Estimated by a model fitted to DFT

1. β-Ga2O3, nearest-neighbour pair of the Ta_Ga substitutional defect and interstitial Ga: estimated HSE06 binding energy (positive if they attract) (between neutral defects) 0.69 eV
2. ZnTe, -2 state of Sn on interstitial sites, zinc-blende: estimated r2SCAN energy barrier for diffusion (excluding formation) 0.94 eV
3. bixbyite In2O3, Mg on In's site next to interstitial O: ML-HSE06 (remark: shallow levels aren't counted) ε(+1/0) − E_V 1.21 eV
4. diamond cubic Si [Fd-3m], nearest-neighbor pair of a Na interstitial and an As atom occupying a Si site: ML-estimated HSE06 E_B (neutral) 0.09 eV
5. SiGe [F-43m], vanadium migration by the interstitial mechanism, ordered zinc-blende, charge +1: ML-DFT-r2SCAN migration barrier 1.11 eV
6. MgO [Fm-3m], Ag_Mg-Ga_O complex: ML-predicted HSE06 binding energy (positive if they attract) (between neutral defects) 2.08 eV
7. wurtzite AlN [P63mc], substitutional Se on the N sublattice beside Ge in place of one Al atom: surrogate HSE06 (remark: shallow levels aren't counted) thermodynamic 0/-1 level above the valence band 5.4 eV
8. C [Fd-3m], vacancy on the C sublattice next to Sb substituting for C: surrogate HSE06 pair binding energy at total charge -1 11.6 eV
9. monoclinic ZrO2 [P21/c], S_O-Ni_i complex: ML-predicted HSE06 binding energy of the pair in charge state +1 0.45 eV
10. bulk 2H-WS2, 1NN complex of a single Cl atom replacing S with a single Zn atom replacing W: ML-predicted HSE06 binding energy associated with Cl_S(+1) + Zn_W(-3) → Cl_S–Zn_W(-2) 2.14 eV
11. rhombohedral LaAlO3 [R-3c], Ca_La-Zr_La complex: ML-estimated HSE06 (remark: shallow levels aren't counted) +1/0 ionization level above the VBM 0.22 eV
12. anatase TiO2, substitutional nitrogen on the oxygen sublattice paired with scandium replacing a titanium atom: ML-predicted HSE06 complex binding energy, N_O(+7) + Sc_Ti(-1) → N_O–Sc_Ti(+6) 0.86 eV